formula & symmetry & theory & transverse sound speed [km/s] \\
\hline
GeCdInS$_3$ & Cm & ML-DFT-r2SCAN & 1.88 \\